Estimated by a model fitted to DFT

surrogate r2SCAN run on La2O3, interstitial C atom carrying total charge 0, hexagonal finished: migration barrier = 1.69 eV
ML-predicted r2SCAN run on CdTe [F-43m], La migration by the interstitial mechanism, zinc-blende, charge +3 finished: migration barrier = 1.1 eV
ML-HSE06 run on α-Al2O3, interstitial Nb atom, q = +2 finished: activation energy for migration = 2.99 eV
ML-r2SCAN run on monoclinic HfO2, P in interstitial configuration carrying total charge +3 finished: rate-limiting migration barrier = 2.51 eV
ML-predicted r2SCAN run on AlN [P63mc], Mo in interstitial configuration [0], wurtzite finished: rate-limiting migration barrier = 2.41 eV
estimated HSE06 run on ZrSiO4 [I41/amd], Cl substituting O and migrating via a O vacancy with charge +3, zircon-type finished: migration enthalpy = 2.74 eV
estimated DFT-r2SCAN run on SiC [F-43m, no. 216], vacancy-mediated vanadium diffusion on the Si sublattice, 3C, charge state +2 finished: migration barrier = 5.94 eV
estimated r2SCAN run on rutile TiO2, Mn_i in charge state +2 finished: migration enthalpy = 1.08 eV
surrogate HSE06 run on zinc-blende ZnS, Ti interstitial [+1] finished: energy barrier for diffusion (excluding formation) = 1.31 eV
ML-estimated HSE06 run on Sc2O3 [Ia-3], interstitially diffusing Pd with charge 0, bixbyite finished: migration barrier = 1 eV
ML-r2SCAN run on ZrO2, Ge_int in the 0 charge state, tetragonal finished: activation energy for migration = 1.51 eV
estimated r2SCAN run on GaSb [F-43m], Mn migration by the interstitial mechanism, zinc-blende, charge +2 finished: activation energy for migration = 0.55 eV
ML-r2SCAN run on quartz-type GeO2, As interstitial with charge +5 finished: migration barrier = 1.52 eV
surrogate HSE06 run on BAs [F-43m], Mn(i)^+1, zinc-blende finished: rate-limiting migration barrier = 1.8 eV
ML-predicted r2SCAN run on ZnTe [F-43m], Nb in interstitial configuration in charge state +2, zinc-blende finished: migration barrier = 1.42 eV
surrogate r2SCAN run on TaC [Fm-3m], vacancy-mediated scandium diffusion, rock-salt, on C's site, paired with a vacancy of C finished: energy barrier for diffusion (excluding formation) = 5.65 eV
ML-predicted r2SCAN run on In2O3 [Ia-3], Ag migration by the interstitial mechanism, bixbyite, charge +2 finished: migration barrier = 1.23 eV
ML-predicted HSE06 run on Y2O3 [Ia-3], -5 state of Na_Y–V_Y pair, bixbyite finished: migration barrier = 2.32 eV
ML-predicted r2SCAN run on BeO [P63mc], Ti on Be moving with a neighbouring V_Be with charge -2, wurtzite finished: rate-limiting migration barrier = 2.36 eV
ML-r2SCAN run on W [Im-3m], Re_W-V_W pair, bcc finished: long-range migration barrier = 2.09 eV
ML-estimated r2SCAN run on β-Si3N4, +3 state of Br_int finished: rate-limiting migration barrier = 0.5 eV
ML-r2SCAN run on ZnO [P63mc], vacancy-mediated germanium diffusion, wurtzite, on Zn's site, paired with a vacancy of Zn, charge -2 finished: activation energy for migration = 1.37 eV
ML-predicted HSE06 run on LiTaO3 [R3c], Sb migration by the interstitial mechanism, rhombohedral, charge +5 finished: migration barrier = 3.79 eV
ML-r2SCAN run on InGaZnO4, Co interstitial carrying total charge +1, ordered crystalline finished: migration barrier = 0.46 eV
ML-predicted r2SCAN run on Au [Fm-3m], In_Au–V_Au pair, fcc finished: energy barrier for diffusion (excluding formation) = 0.89 eV
surrogate r2SCAN run on fcc Cu, As_Cu–V_Cu complex finished: energy barrier for diffusion (excluding formation) = 0.82 eV
ML-estimated r2SCAN run on ZnSe [F-43m], Zr on Zn moving with a neighbouring V_Zn carrying total charge 0, zinc-blende finished: migration enthalpy = 1.59 eV
estimated r2SCAN run on rock-salt MgO, Fe_Mg bound to a nearest-neighbour Mg vacancy in charge state -1 finished: migration barrier = 2.18 eV
ML-estimated r2SCAN run on GaP [F-43m], Pd migration by the interstitial mechanism, zinc-blende, charge 0 finished: rate-limiting migration barrier = 0.47 eV
surrogate HSE06 run on SiGe, Mn interstitial in charge state +2, ordered zinc-blende finished: diffusion barrier = 0.71 eV
ML-predicted r2SCAN run on HfSiO4 [I41/amd], migration of interstitial tantalum, zircon-type, charge +1 finished: diffusion barrier = 0.66 eV
ML-estimated HSE06 run on GaN, K_Ga–V_Ga complex in charge state -5, wurtzite finished: long-range migration barrier = 2.51 eV